# Neural-network predictions for known or invented materials (not calculations)

[ML-r2SCAN+rVV10] Cu(110) contact to monolayer SnSe: unrelaxed work of separation W_sep = 1.6 J m⁻²
[ML-HSE06] W2RuFe4Tl4O18 [R-3]: predicted energy band gap = 0.7 eV
[ML-r2SCAN] PtBr4 [Fdd2]: shear modulus = 7 GPa
[ML-HSE06] Mg26SnTe27 [Cm]: predicted energy band gap = 2.1 eV
[ML-r2SCAN] a-Si0.68Al0.32O1.02N0.55 (remark: a learned potential made the glass): static dielectric constant ε_0 = 6.8
[ML-r2SCAN] BaMg8Cd3S12 [P1]: bulk modulus B = 55 GPa
[ML-HSE06] Bi2O2Se(1 0 3) surface [I4/mmm], from the bulk band edges: ionisation energy = 5.3 eV
[ML-r2SCAN] YCo2SiC [Cmcm]: formation energy = -0.5 eV/atom